Estimates, from a fitted model

# ML-estimated bandgap [eV]
Co2 Ga1 O12 P3 | 2.97
NiW0.3Mo0.7O4 | 1.97
Ga1.94In0.06HgS4 (gallium indium mercury sulfide) | 2.87
SrHf0.62Ti0.38O3 | 3.64
BaZnSeO | 3.33
C2 N2 O1 S2 | 3.00
Hf1.24Ti0.76O4 | 3.58
La6Al2Si0.9Ge0.1S14 | 2.93
Sb2Te0.72S2.28 | 1.15
GaMnO3 (gallium manganese oxide) | 1.83
Ga1.7In0.3Se3 (gallium indium selenide) | 2.31
N0.1C0.9Cl4 | 3.63
Cl6 Li1 Nb1 | 2.91
LaGeTa0.01Sb0.99O6 | 4.71
Nd4Ti(SO)4 | 1.23
Rb3P | 0.87